Values estimated by a neural network (not simulated directly)

ML-r²SCAN+rVV10 shifted to the HSE06 gap gives triclinic NaNbSe3 [P-1] a birefringence at a wavelength of 589 nm of 1.09.
ML-HSE06 with spin–orbit coupling predicts that the GaP1−xSbx (x = 0.875)/In0.8125Ga0.1875As0.75Sb0.25 heterojunction (substrate: GaSb(001)) has an estimated energy gap of In0.8125Ga0.1875As0.75Sb0.25 of 0.122 eV.